Neural-network predictions for known or invented materials

| Compound | Space group | Method | Remark | Highest-frequency Γ mode without LO–TO splitting [cm^-1] |
|---|---|---|---|---|
| YBSe3 | I41/acd | ML-r²SCAN+rVV10 | without LO-TO splitting | 736 |